- amorphous Si83Sc17 oxide: ML-hybrid DFT (HSE06) (remark: a learned potential made the glass) estimated gap with tail states 5.84 eV
- Si0.8Y0.11Ti0.09O1.162N0.522 glass: ML-DFT (r2SCAN) (remark: a learned potential made the glass) estimated gap with tail states 2.26 eV